Surrogate-model predictions

1. β-Ga2O3 (No. 12), (O_{i}–Ag_{Ga}) defect complex: ML-predicted HSE06 binding energy (positive if they attract) (Ag_Ga(0) + O_i(0) → Ag_Ga–O_i(0)) 1.18 eV
2. anatase TiO2 (I41/amd), vacancy of O next to interstitial Cr: ML-HSE06 binding energy (positive if they attract) (between neutral defects) 0.5 eV
3. romarchite (SnO), (Fe_{Sn}–Ba_{Sn}) defect complex: ML-estimated HSE06 binding energy (positive if they attract) (Ba_Sn(0) + Fe_Sn(+1) → Ba_Sn–Fe_Sn(+1)) 0.15 eV
4. quartz (SiO2) (No. 154), (Si_{i}–Sc_{Si}) defect complex: surrogate HSE06 binding energy (positive if they attract) (Sc_Si(-1) + Si_i(+2) → Sc_Si–Si_i(+1)) 3.17 eV
5. bixbyite In2O3 (Ia-3), Fe on In's site next to interstitial O: surrogate HSE06 binding energy (positive if they attract) (Fe_In(-1) + O_i(0) → Fe_In–O_i(-1)) 0.49 eV
6. 4H-SiC, complex of a vanadium atom occupying a Si lattice site and a Ge atom occupying a C lattice site: ML-estimated HSE06 binding energy (positive if they attract) (Ge_C(0) + vanadium_Si(-1) → Ge_C–vanadium_Si(-1)) 0.34 eV
7. 2H-WSe2 (P63/mmc), Fe on W's site next to Sn on W's site: surrogate HSE06 binding energy (positive if they attract) (Fe_W(0) + Sn_W(-2) → Fe_W–Sn_W(-2)) -0.07 eV
8. Si-I, (Cu_{i}–Pt_{Si}) defect complex: ML-HSE06 binding energy (positive if they attract) (Pt_Si(-1) + Cu_i(0) → Pt_Si–Cu_i(-1)) 1.05 eV
9. tetragonal SrTiO3 (No. 140), (C_{i}–Si_{Sr}) defect complex: ML-estimated HSE06 binding energy (positive if they attract) (Fermi level at mid-gap) 1.41 eV
10. m-HfO2, (N_{i}–Cu_{i}) defect complex: ML-predicted HSE06 binding energy (positive if they attract) (Cu_i(+1) + N_i(-1) → Cu_i–N_i(0)) 0.86 eV
11. 2H-WS2 (No. 194), (Cu_{i}–La_{W}) defect complex: surrogate HSE06 binding energy (positive if they attract) (La_W(-2) + Cu_i(+1) → La_W–Cu_i(-1)) 1.21 eV
12. wurtzite AlN (No. 186), (Si_{Al}–C_{Al}) defect complex: surrogate HSE06 binding energy (positive if they attract) (C_Al(-2) + Si_Al(+1) → C_Al–Si_Al(-1)) 1.6 eV